Ge5In4Sn (P4/mmm) by ML-r2SCAN => daylight through a 10 nm film 13 %
tetragonal Cs2SrPu2O7 (I4/mmm) by ML-r²SCAN shifted to the HSE06 gap => refractive index at 589 nm (across c) 2.1
trigonal ordered Ba0.5Sr0.5TiPNO8 (P-3) by ML-r2SCAN => electron mass (along c) 16 m_e
orthorhombic chromium oxide hydroxide (CrO(OH)) (Pmn21) by ML-r²SCAN+U => vibrational free energy (100 K) 136 meV/atom
tetragonal ZrIrIn5 (P4/mmm) by ML-r2SCAN => elastic constant (C12) 53 GPa
MgIr2O5 (Cm) by ML-r²SCAN+U => density 9 g/cm³
hexagonal Ba3SbN (P63/mmc), 300 K by ML-r²SCAN+rVV10 => tunnelling percent of conductivity 10
monoclinic Pd8MgTe2 (C2/m) by ML-r2SCAN => hydrostatic bulk modulus 122 GPa
rhombohedral Y2GeSe (R-3m) by ML-r2SCAN => least unscreened plasma energy over polarisations 1.9 eV
(100) cubic ThNiAs surface (F-43m), from the bulk band edges by ML-r²SCAN+rVV10 => electron affinity 3.2 eV
Te2S (R3m) by ML-r²SCAN+rVV10 and r²SCAN => hole polaron binding 18 meV
NaGaSi (P63mc) by ML-r2SCAN => interband ε2 (0.75 eV) 2.0